According to ML-r2SCAN, Al₀.₈₅Ta₀.₁₅O₁.₆₅ glass (remark: a learned potential made the glass) has a predicted gap with tail states of 3.96 eV.
According to ML-HSE06, silicon aluminum scandium oxynitride glass (Al/(Si+Al+Sc) = 0.28, Sc/(Si+Al+Sc) = 0.25, N/(N+O) = 0.21) (remark: a learned potential made the glass) has a predicted gap with tail states of 4.43 eV.